{"formula": "Ge2 Hf1 Pd7", "sg": "P3̄m1", "xc": "ML-DFT-r2SCAN", "formation energy [eV/atom]": -0.57}
{"formula": "Co4 Ge1 O3", "sg": "Im3̄m", "xc": "ML-DFT-r2SCAN", "formation energy [eV/atom]": -0.60}